These notes report only estimates from a machine-learned model of what the named methods would give, not calculations or measurements. Some random noise has been added.

Our surrogate r2SCAN estimate of the film-substrate work of separation (including relaxation, with the impurity remaining on the surface where it is more stable) for W(110) deposited over 3.2 Cl atoms per square nanometre on B-ended CuAl2-type W2B(001) (remark: not checked against measurements) is 1.05 J/m2.
Property: relaxed separation work; system: rhombohedral trifluoride-type AlF3(01-12) covered first with 5.0e14 atoms/cm² of O and then with Au(001) (remark: this method failed a lab check: a work of adhesion's change between two substrates); surrogate r2SCAN+rVV10 value: about 1.23 J/m2.
Entry for the Re(0001)/Pb-ended PbTiO3(100) (tetragonal perovskite structure) stack with 1.1e15 O atoms per square centimetre between the layers (remark: not checked against measurements): surrogate r2SCAN impurity-modified work of separation = 0.4 J/m2.
Surrogate r2SCAN+rVV10 puts the relaxed film-substrate work of separation for Al(111) bonded to B-ended AlB2(0001) (aluminium diboride structure) with 9.7e14 atoms/cm² of F in between (remark: this method has passed no lab check, and failed one on pairs that react) at 2.2 J/m².
In this work, the work of separation after relaxation for Pt(001)/HfSiO4(100) (zircon structure) with S at a dose of 1.2e15 cm^-2 between film and substrate (remark: not checked against measurements) at the surrogate r2SCAN level is about 0.3 J/m².
If surrogate r2SCAN is used for Cr(110) on VN(110) (rock salt structure) with O at a dose of 2.8e14 cm^-2 between them (remark: not checked against measurements), the resulting relaxed separation energy per unit area is 3.3 J/m².
The surrogate r2SCAN data give the relaxed film-substrate work of separation for the Rh(111)-on-TiSi(110) (FeB structure) interface carrying a sheet density of 1.3e15 H atoms per cm² (remark: not checked against measurements) as 2.7 J/m2.
The relaxed work of separation (impurity left on the energetically preferred surface) obtained with surrogate r2SCAN for the Ag(111)/Ti-ended Ti5Si3(10-11) (Mn5Si3 structure) interface after the addition of 1.4e15 N atoms per square centimetre (remark: not checked against measurements) is 0.45 J/m2.
What does surrogate r2SCAN give for the work of separation (relaxed separated slabs minus the joined interface, per unit area, with the impurity on its preferred side) of the Au(111)/PdSi(111) (MnP structure) junction incorporating 1.06 ML of Cl (remark: not checked against measurements)? 1.00 J/m2.
The value we adopt for the surrogate r2SCAN work of separation after relaxation of the CuZn(110)/FeSi-type CoSi(110) interface with F at 3.7 atoms per nm² (remark: not checked against measurements) is about 1.20 J/m².
Applied to the Ag(111)/MoSi2(001) (molybdenum disilicide structure) interface with F at 3/4 monolayer coverage (remark: not checked against measurements), surrogate r2SCAN gives the film-substrate work of separation (including relaxation, with the impurity remaining on the surface where it is more stable) as 0.5 J/m2.
